Predictions of a model fitted to DFT for possibly hypothetical materials.

When the (1-10) surface plane of Ca6MnSc(BO3)6 (P-1, #2) is calculated with ML-r2SCAN+U, the ionisation energy is 5.00 eV.
When the (120) surface plane of Tl3B3S10 (P-1, #2) is calculated with ML-DFT-r2SCAN, the ionisation energy is 5.27 eV.
When the (101) surface of LuBi2O4I (P4/mmm) is calculated with ML-r2SCAN+rVV10, the ionisation energy is 5.56 eV.
When the (011) surface of C6H3O2NCl2 (P-1) is calculated with ML-r2SCAN+rVV10, the ionisation energy is 6.01 eV.
We ran ML-DFT-r2SCAN on the (01-12) surface plane of KYHf2N4 (R-3m, #166) and found that its ionisation energy is 3.40 eV.
We ran ML-DFT-r2SCAN on the (010) surface of SrBePtO4 (Cc) and found that its ionisation energy is 4.59 eV.
We ran ML-DFT-r2SCAN on the (0001) surface of CeTh7O16 (R-3m) and found that its ionisation energy is 6.01 eV.
When the (02-21) surface of Sn15SiS32 (R-3m) is calculated with ML-DFT-r2SCAN, the ionisation energy is 5.93 eV.